Crystal, Functional, Density [g/cm^3]
amorphous Ta0.45Si0.41Y0.14OxNy (N/(N+O) = 0.14), an ML model of a learned potential, 5.25
amorphous As51Te49, an ML model of a learned potential, 5.33
"amorphous SiO2-MgO-Sc2O3 (23.9 mol% MgO and 8.7 mol% Sc2O3, balance SiO2)", an ML model of a learned potential, 2.59
amorphous Se52Sb24Te24, an ML model of a learned potential, 5.30
amorphous As63S37, an ML model of a learned potential, 3.56
amorphous Sc2O3/Ta2O5-doped SiO2 (12.7 mol% Sc2O3 and 2.9 mol% Ta2O5), an ML model of a learned potential, 2.71
amorphous Ta2O5/TiO2-doped SiO2 (16.3 mol% Ta2O5 and 5.8 mol% TiO2), an ML model of a learned potential, 3.57
amorphous As67Al19Y14 oxide, an ML model of a learned potential, 3.68
"amorphous Ta2O5-SiO2-La2O3 (36.6 mol% Ta2O5 and 12.7 mol% La2O3, balance SiO2)", an ML model of a learned potential, 5.50
"amorphous Al2O3-GeO2-MgO (29.9 mol% Al2O3 and 13 mol% MgO, balance GeO2)", an ML model of a learned potential, 3.31
amorphous Al2O3/Sc2O3-doped SiO2 (6.7 mol% Al2O3 and 5 mol% Sc2O3), an ML model of a learned potential, 2.31
amorphous Se59Ge32Si9, an ML model of a learned potential, 4.17
amorphous Si0.73Ti0.21Y0.06OxNy (N/(N+O) = 0.33), an ML model of a learned potential, 2.98
"amorphous MgO-SrO-TeO2-TiO2 (20 mol% SrO, 18 mol% TeO2 and 9 mol% TiO2, balance MgO)", an ML model of a learned potential, 3.96
amorphous Sb58La42 oxide, an ML model of a learned potential, 5.21
amorphous In2O3-doped TiO2 (20.5 mol% In2O3), an ML model of a learned potential, 4.71
amorphous La0.54Si0.39Al0.07OxNy (N/(N+O) = 0.08), an ML model of a learned potential, 4.87
amorphous Sb31Ga10Ge8Te46Se5, an ML model of a learned potential, 5.72
amorphous Ga0.89Sc0.11OxNy (N/(N+O) = 0.23), an ML model of a learned potential, 4.34
amorphous Al66Sb34 oxynitride with 29% N, an ML model of a learned potential, 4.07
amorphous Se43Ge38Te19, an ML model of a learned potential, 4.60
amorphous Sb65Pd35 oxide, an ML model of a learned potential, 4.32
amorphous Te86As14, an ML model of a learned potential, 5.75
amorphous S82Si13As5, an ML model of a learned potential, 1.93
amorphous Y2O3/Ta2O5-doped SiO2 (16.1 mol% Y2O3 and 3 mol% Ta2O5), an ML model of a learned potential, 3.29
amorphous Se83Si10S7, an ML model of a learned potential, 3.65
amorphous Se48S26As20Si6, an ML model of a learned potential, 3.46
amorphous Ta2O5/Y2O3-doped SiO2 (13.5 mol% Ta2O5 and 3.5 mol% Y2O3), an ML model of a learned potential, 3.48
amorphous Ge41Sc12Se47, an ML model of a learned potential, 4.52
amorphous Ti0.76Si0.24OxNy (N/(N+O) = 0.34), an ML model of a learned potential, 4.06
amorphous La45Si39Y16 oxide, an ML model of a learned potential, 4.83
amorphous Ba0.67Al0.33OxNy (N/(N+O) = 0.37), an ML model of a learned potential, 4.57